Values estimated by a neural network for real and hypothetical materials (not simulated directly).

Pt2Si on 3C-SiC(001)
functional: ML-DFT-r2SCAN
interface energy: 1.1 J/m²

ZnTe(001) with an YGa2 overlayer
functional: ML-DFT-r2SCAN
interface energy: 0.0 J/m²

Si(111) with a TiZn3 overlayer
functional: ML-DFT-r2SCAN
interface energy: 0.6 J/m²

AlAs(110) with a TaCr2 overlayer
functional: ML-DFT-r2SCAN
interface energy: 1.4 J/m²

ZnS(001) with an YIr overlayer
functional: ML-DFT-r2SCAN
interface energy: -0.8 J/m²

AlGaN2(0001) with a MoB overlayer
functional: ML-DFT-r2SCAN
interface energy: 2.2 J/m²

Si(110) with a Nb3Rh overlayer, with segregated Pt
functional: ML-DFT-r2SCAN
interface energy: -0.4 J/m²

N-terminated diamond(100) with a ZrGa2 overlayer
functional: ML-DFT-r2SCAN
interface energy: 2.4 J/m²

AlGaAs2(001) with a TaCr2 overlayer
functional: ML-DFT-r2SCAN
interface energy: 1.1 J/m²

H-terminated diamond(110) with a C49-TiSi2 overlayer
functional: ML-DFT-r2SCAN
interface energy: 0.7 J/m²

InP(110) with an YC2 overlayer
functional: ML-DFT-r2SCAN
interface energy: -0.3 J/m²

InGaP2(110) with a La2Ni3 overlayer
functional: ML-DFT-r2SCAN
interface energy: -2.1 J/m²

ZnO(0001) with a TiCr2 overlayer
functional: ML-DFT-r2SCAN
interface energy: -2.7 J/m²

BP(110) with a Zr3Ir overlayer
functional: ML-DFT-r2SCAN
interface energy: 0.1 J/m²

AlGaSb2(001) with a HfB2 overlayer
functional: ML-DFT-r2SCAN
interface energy: 2.1 J/m²

β-Ga2O3(100) with a NbIr3 overlayer
functional: ML-DFT-r2SCAN
interface energy: 2.1 J/m²

ZnO(000-1) with a VGe2 overlayer
functional: ML-DFT-r2SCAN
interface energy: 0.9 J/m²

6H-SiC(000-1) with a NiAs overlayer
functional: ML-DFT-r2SCAN
interface energy: 1.5 J/m²

Ni5Ga3 on Ge(111)
functional: ML-DFT-r2SCAN
interface energy: 0.7 J/m²

SiGe(100) with a ZrSi overlayer
functional: ML-DFT-r2SCAN
interface energy: 1.4 J/m²

6H-SiC(000-1) with an YGa6 overlayer
functional: ML-DFT-r2SCAN
interface energy: 1.4 J/m²

AlAs(110) with a Ta2Ni overlayer
functional: ML-DFT-r2SCAN
interface energy: 1.1 J/m²

CdSe(10-10) with a V3Si overlayer
functional: ML-DFT-r2SCAN
interface energy: 0.8 J/m²

TiB2 on β-Ga2O3(-201)
functional: ML-DFT-r2SCAN
interface energy: -0.6 J/m²